Surrogate-model predictions for materials that may not exist (not calculations):

Calculations on the (01-1) surface plane of C12H18O7 in P-1, #2 with ML-r2SCAN yield an E_vac − E_VBM of 5.76 eV.